Read every value below as a machine-learned estimate of what the stated method would give, not as a calculation or measurement. Some random noise has been added.

Entry for an overlayer of Os(0001) on B-terminated NbB2(0001) (aluminium diboride type) with carbon at a coverage of 0.56 ML at the buried interface (remark: this method has passed no lab check, and failed one on pairs that react): ML-r2SCAN+rVV10 relaxed separation energy per unit area = 3.32 J/m².
The entry for the Bi(0001)/V-terminated V2AlC(0001) (211 MAX type) interface after the addition of carbon at an areal density of 9.6 nm^-2 (remark: this method has passed no lab check, and failed one on pairs that react) records the ML-r2SCAN+rVV10 work of separation (relaxed separated slabs minus the joined interface, per unit area, with the impurity on its preferred side) as 0.80 J/m².
Note that the ML-r2SCAN meta-GGA relaxed separation work (lower of the values for leaving the impurity on the film or on the substrate) for Ta(110) on Al-terminated Ti2AlN(0001) (211 MAX type) with oxygen at a dose of 2.6e14 cm^-2 trapped beneath the film (remark: not checked against measurements) is 2.7 J/m².
System: a layer of Bi(0001) on a substrate of ZrO2(101) (tetragonal zirconia structure) with manganese at an areal density of 8.1 nm^-2 sandwiched between them (remark: not checked against measurements); functional: ML-r2SCAN meta-GGA; relaxed work of adhesion: 0.5 J/m².
For reference, the ML-r2SCAN+rVV10 relaxed work of adhesion for Ag(111) in contact with WSi2(001) (molybdenum disilicide type) across an interface containing 2.4e14 atoms/cm² of titanium (remark: this method has passed no lab check, and failed one on pairs that react) is about 2.15 J/m².
For the work of separation after relaxation of Sr(001) deposited over 2.8e14 atoms/cm² of hydrogen on BaO-terminated BaZrO3(001) (cubic perovskite type) (remark: this method failed a lab check: a work of adhesion's change between two substrates), ML-r2SCAN+rVV10 yields 0.8 J/m².
Turning to Nb(110) on V2C(111) (ζ-Fe2N type) with 1/2 ML of nitrogen between them (remark: this method has passed no lab check, and failed one on pairs that react), the ML-r2SCAN+rVV10 separation energy per unit area (after relaxation, impurity kept on the side that minimizes the energy) amounts to 4.3 J/m².
For CaF2(111) (fluorite type) covered first with 2/3 ML of aluminum and then with Pt(111) (remark: this method failed a lab check: a work of adhesion's change between two substrates), the relaxed separation work (lower of the values for leaving the impurity on the film or on the substrate) at the ML-r2SCAN+rVV10 level of theory is 0.5 J/m².
In the ML-r2SCAN+rVV10 description of NaTaO3(120) (orthorhombic perovskite type) coated with Pd(001), with hydrogen at a dose of 3.4e14 cm^-2 at the boundary (remark: this method failed a lab check: a work of adhesion's change between two substrates), the impurity-modified work of separation is 0.9 J/m².
Note on the Cu(111)/TaN-terminated TaN(11-21) (ε-TaN structure) junction incorporating sulfur at an areal density of 7.1 nm^-2 (remark: this method has passed no lab check, and failed one on pairs that react): work of adhesion (energy per area to part the interface into relaxed surfaces, leaving the impurity where the energy is lower) with ML-r2SCAN+rVV10 is 1.6 J/m².
Within the ML-r2SCAN meta-GGA approximation, the relaxed work of separation (impurity left on the energetically preferred surface) for a layer of Ni(001) on a substrate of CaF2(111) (fluorite type) with 1.1e15 atoms/cm² of chlorine sandwiched between them (remark: not checked against measurements) takes the value about 0.1 J/m².
If you need the work of separation after relaxation for the Sb(0001)/Sr2TiO4(001) (K2NiF4 type) interface after the addition of fluorine at 1.29 monolayer coverage (remark: this method failed a lab check: a work of adhesion's change between two substrates), ML-r2SCAN+rVV10 gives about 0.6 J/m².
[ML-r2SCAN+rVV10] The relaxed adhesion energy (work per area to split the interface, minimized over which surface keeps the impurity) for the Sn(100)-on-ZrSiO4(101) (zircon type) interface carrying 5.7e14 atoms/cm² of nitrogen (remark: this method failed a lab check: a work of adhesion's change between two substrates) is 1.4 J/m².
As for La(111)/B-terminated ZrB2(0001) (aluminium diboride type) with 9.0e14 atoms/cm² of oxygen between film and substrate (remark: this method has passed no lab check, and failed one on pairs that react), the work of separation after relaxation with ML-r2SCAN+rVV10 comes out at about 0.7 J/m².
If ML-r2SCAN meta-GGA is used for the Ir(111)/SrO(110) (rock salt type) interface with 12.5 atoms of zirconium per square nanometre (remark: not checked against measurements), the resulting relaxed separation work is 1.9 J/m².
